Values estimated by a neural network for possibly hypothetical materials (not simulated directly).

With ML-DFT-r2SCAN, we obtain for hexagonal Rb$_2$B$_2$Se$_7$ [P6$_3$mc] (remark: without LO-TO splitting) a top zone-centre optical mode of 678 cm⁻¹.
Calculations on Fe on Ca's site in CaFe2O4 [P21/c] with ML-DD-RSH-CAM (remark: further charges may be stable) yield a (0/-1) defect level above the top of the valence band of 4.98 eV.